ML estimates (not calculations).

compound, space group, theory, predicted band gap Eg [eV]
Al3Ge4H2Pt10, Immm, ML-r2SCAN, 0.00